Approximate values: calculated results with some random noise added.

For Bi replacing As or P at the interface of In0.5Al0.5As grown on InP(001) (areal density 0.72 × 10¹⁴ cm⁻²), we find the approximate DFT-r2SCAN energy to transfer the dopant from the In0.5Al0.5As interior to the interface to be about -0.25 eV.
[approximate DFT-HSE06] The impurity energy at the interface relative to the Si interior for In in place of Ge or Si at the interface of Si0.5Ge0.5 on Si(001) (1.69×10¹⁴ per cm²) (remark: the alloy is an ordered stand-in) is about -0.24 eV.
Method: approximate DFT-r2SCAN; property: energy to transfer the dopant from the Si0.75Ge0.25 interior to the interface; structure: Al in place of Ge or Si at the interface of Si on Si0.75Ge0.25(001) (1.66×10¹⁴ per cm²) (remark: the alloy is an ordered stand-in); value: -0.01 eV.
The table lists the approximate DFT-r2SCAN energy to transfer the dopant from the Si0.75Ge0.25 interior to the interface for O as an interstitial at the interface of Si0.75Ge0.25 on Si(110) (0.6×10¹⁴ per cm²) (remark: the alloy is an ordered stand-in) as about -0.01 eV.
The entry for Se replacing As or P at the interface of In0.5Al0.5As grown on InP(001) (areal density 1.43 × 10¹⁴ cm⁻²) records the approximate DFT-HSE06 energy to transfer the dopant from the In0.5Al0.5As interior to the interface as -0.14 eV.
The approximate DFT-r2SCAN value of the energy to transfer the dopant from the Si0.5Ge0.5 interior to the interface for F as an interstitial at the interface of Si0.5Ge0.5 on Si(111) (0.65×10¹⁴ per cm²) (remark: the alloy is an ordered stand-in) is about 0.2 eV.
For a system consisting of Cl as an interstitial at the interface of Ge on Si(110) (0.8×10¹⁴ per cm²) (remark: another sort of site lies lower), the approximate DFT-r2SCAN impurity energy at the interface relative to the Si interior is -0.20 eV.
In this work, the energy to transfer the dopant from the GaP interior to the interface for Na as an interstitial at the interface of GaP on Si(001) (1.69×10¹⁴ per cm²) at the approximate DFT-HSE06 level is about -0.28 eV.
Estimated impurity energy at the interface relative to the Si interior for N in place of Ge or Si at the interface of Si0.5Ge0.5 on Si(001) (1.69×10¹⁴ per cm²) (remark: another sort of site lies lower; the alloy is an ordered stand-in) (approximate DFT-HSE06): about -0.17 eV.
[approximate DFT-r2SCAN] The energy to transfer the dopant from the In0.25Ga0.75N interior to the interface for Be replacing Ga or In at the interface of In0.25Ga0.75N grown on GaN(0001) (areal density 2.85 × 10¹⁴ cm⁻²) is 0.10 eV.
Approximate DFT-HSE06 predicts the energy to transfer the dopant from the In0.25Ga0.75As interior to the interface for Si replacing Ga or In at the interface of In0.25Ga0.75As grown on GaAs(001) (areal density 1.56 × 10¹⁴ cm⁻²) to be about 0.0 eV.
The short answer is that the approximate DFT-r2SCAN impurity energy at the interface relative to the Ge interior for Zn in place of Ge or Si at the interface of Ge on Si(110) (0.8×10¹⁴ per cm²) is 0.1 eV.
